Machine-learning estimates, not calculations

- HfO2 (Pca21), Na on Hf's site next to interstitial Cu: ML-HSE06 (remark: shallow levels aren't counted) charge transition level (0/-1) below the conduction band minimum 4.72 eV
- 4H-SiC (P63mc), 1NN complex of Se substituting for Si with Mg at a site normally held by Si: surrogate HSE06 (remark: shallow levels aren't counted) thermodynamic charge transition level (0/-1) from the valence band 2.75 eV
- wurtzite GaN, In on Ga's site next to interstitial Cu: ML-HSE06 charge-conserving binding energy for In_Ga(0) + Cu_i(+1) → In_Ga–Cu_i(+1) 0.1 eV